# Estimates from a network trained on simulations for possibly hypothetical materials (not calculations)

Formula & Space group & System & Theory & Remark & (+1/0) thermodynamic transition level above the valence band edge [eV] \\
\hline
Al$_{12}$SiPdO$_{21}$ & #31 & substitutional N on the Si site & ML-r2SCAN+rVV10 with HSE06 band edges & further charges may be stable & 1.05 \\